Surrogate-model predictions

Within ML-predicted DFT-HSE06, interstitial Fe next to Hf-site Zr in monoclinic hafnium(IV) oxide (remark: shallow levels aren't counted) is found to have a (0/-1) acceptor level below the conduction band of 0.38 eV.